ML estimates for known or invented materials

We ran ML-r²SCAN on tetragonal Rh₃AgSr (#107) and found that its reflectance dip wavelength is 491 nm.